compound	symmetry	case	method	remark	result
Fm-3m VH2(111) on P4/nmm WO3(001)	-	-	ML-r²SCAN+rVV10	this method failed a lab check	work of separation per unit area 0.90 J m-2
glassy Al77Zr15N8	-	-	ML-r2SCAN	a learned potential made the glass; the modulus is about 15% above a fully relaxed glass's	elastic modulus (E) 111 GPa
Y4In2Co11Ge8	P-42m	-	ML-r2SCAN	-	shear modulus μ 68 GPa
Sr2In3Pt6Rh5W2	Cm	-	ML-r2SCAN	-	predicted E_gap 0.00 eV
Ga(010) on CaO(001) (rock salt structure)	-	-	ML-r²SCAN+rVV10 with HSE06 band edges	-	Schottky barrier to the conduction band 2.86 eV
ZrOs on top of c-BN(001)	-	-	ML-r²SCAN with HSE06 band edges	this method failed a lab check	Schottky barrier to the conduction band 3.35 eV
BaMg2Pt2	No. 44	-	ML-r2SCAN	-	plasma energy 4.01 eV
CuBr2	No. 2	-	ML-r²SCAN+U	-	shear modulus μ 7.4 GPa
Au2(SeO3)2(SeO4)	No. 36	holmium substituting for gold	ML-r²SCAN+rVV10 with HSE06 band edges	further charges may be stable; 4f levels left out	(0/+) defect level above the top of the valence band 0.70 eV
interface of ZnxCd1−xS (x = 0.5625) with GaP1−xSbx (x = 0.4375), pseudomorphic on Si0.75Ge0.25(001)	-	-	ML-HSE06 + spin-orbit coupling	this method failed a lab check	conduction band offset ΔE_c (positive if lower in the first layer) 0.41 eV
P6_3/mmc NiSb(10-11) on F-43m InP(100), coincidence cell 4	-	-	ML-r²SCAN+rVV10	this method failed a lab check	work of separation per unit area 2.16 J m-2
Fm-3m NbN(100)/I4/mmm La2O2Te(103) stack	-	-	ML-r²SCAN+rVV10 with HSE06 band edges	this method failed a lab check	Schottky barrier to the conduction band 0.93 eV